Estimated by a model fitted to DFT

When Zr(0001)/Ti-terminated PbTiO₃(100) (tetragonal perovskite structure) is calculated with surrogate r2SCAN+rVV10 (remark: this method failed a lab check: a work of adhesion's change between two substrates), the ideal work of separation (W_sep) is 3.23 J m-2.
When rhombohedral Pd₂₀Te₇(112̄0)/fluorite-type PtIn₂(110) is calculated with surrogate r2SCAN+rVV10, the separation work is 2.08 J m-2.
When Pm-3m ScRh3(111) on Im-3m Nb(111) is calculated with surrogate r2SCAN+rVV10, the separation work is 4.46 J m-2.
We ran surrogate r2SCAN+rVV10 on TiN(001) on B-ended TaB2(0001) (aluminium diboride structure) (remark: this method has passed no lab check, and failed one on pairs that react) and found that its ideal work of separation (W_sep) is 1.99 J m-2.
When trigonal GeO₂(101̄0)/monoclinic HfZrO₄(102) [ferroelectric hafnia (210)] is calculated with surrogate r2SCAN+rVV10, the separation work is 2.89 J m-2.
When bcc Li(100)/cubic CaS(100) is calculated with surrogate r2SCAN+rVV10 (remark: this method failed a lab check: work of separation), the separation work is 0.59 J m-2.
We ran surrogate r2SCAN+rVV10 on Mg(0001)/Ni₂B(112) (CuAl2 structure) (remark: this method has passed no lab check, and failed one on pairs that react) and found that its ideal work of separation (W_sep) is 2.99 J m-2.
When Bi(0001)/ZnF₂(100) (rutile structure) is calculated with surrogate r2SCAN+rVV10 (remark: this method has passed no lab check, and failed one on pairs that react), the ideal work of separation (W_sep) is 0.28 J m-2.
When Fm-3m Ca(100) on Pm-3m Ti3InN(100) is calculated with surrogate r2SCAN+rVV10, the separation work is 1.41 J m-2.
When Pnma FeB(110) on Fm-3m SnF3(100) is calculated with surrogate r2SCAN+rVV10 (remark: this method failed a lab check: work of separation), the separation work is 0.54 J m-2.
We ran surrogate r2SCAN+rVV10 on Pbam Ti9Se2(010) on Cmcm InI(111) (remark: this method failed a lab check: work of separation) and found that its separation work is 1.21 J m-2.
We ran surrogate r2SCAN+rVV10 on P63/mmc Ti(0001) on P63/mmc BaAgSb(0001) (remark: this method failed a lab check: work of separation) and found that its separation work is 0.77 J m-2.